Estimated by a model fitted to DFT

[ML-estimated HSE06] wurtzite GaN (P63mc), interstitial O in the first coordination shell of Zn on the Ga sublattice (remark: shallow levels aren't counted): energy of the 0/-1 transition above the valence band top = 1.26 eV
[ML-HSE06] 2H-MoS2, nearest-neighbor pair of a missing S atom and substitutional Mg on the Mo sublattice (remark: shallow levels aren't counted): ε(-1/-2) referenced to the valence band edge = 0.93 eV